Estimates, from a fitted model

For each compound: ML-estimated enthalpy of formation [eV/atom]; ML-estimated melting temperature [kelvin]
SrSb<sub>2</sub> is -0.70 1200
Rb<sub>2</sub>KScCl<sub>6</sub> is -2.38 1000
SmTa<sub>2</sub>MnClO<sub>7</sub> is -3.02 1800
CuP is -0.13 980
P6122 AsF3 is -2.18 300
NbBr<sub>3</sub>O is -1.53 580
EuBr3 is -2.03 880
NdGaH6 is -0.23 750
SnBMo is -0.23 1700
HfFe<sub>3</sub>Si<sub>3</sub>Ag<sub>6</sub>S<sub>14</sub> is -0.66 1200
Ba<sub>2</sub>HAsO<sub>5</sub> is -2.41 1400
Ba2O3 is -2.45 1600
GdSrAsO is -2.47 2100
Cu<sub>2</sub>Si is -0.06 1100
CuSeO<sub>4</sub> is -0.82 850
SbGeF7 is -2.44 460
AgPO<sub>2</sub>F<sub>2</sub> is -2.11 600
Li<sub>3</sub>YN<sub>2</sub> is -0.96 1400
F3Ni0.92Rb0.08 is -1.91 840
Mg<sub>5</sub>Rh<sub>3</sub> is -0.42 1300
In<sub>6</sub>As<sub>5</sub>P is -0.31 1200
YSn<sub>2</sub>B<sub>5</sub>Rh<sub>4</sub> is -0.54 1700
C<sub>3</sub>N<sub>8</sub>Ni<sub>6</sub> is 0.07 1300
Sr<sub>4</sub>Nb<sub>4</sub>Te<sub>7</sub> is -1.06 1700
EuMo<sub>10</sub> is 0.04 2300
Sn<sub>2</sub>Sb (No. 140) is -0.06 550
MoBr<sub>4</sub> is -0.68 590
PtSO4 is -1.08 740
MoSi is -0.42 2300
R3 Ta4MnO11 is -2.98 1900
GdH<sub>8</sub>O<sub>8</sub> is -1.21 540
Bi0.87Sb0.13 is -0.01 570